Output of a DFT surrogate for real and hypothetical materials.

At the ML model of a learned potential level, amorphous Si28As4Se62Te6 shows a density of 3.3 g/cm³.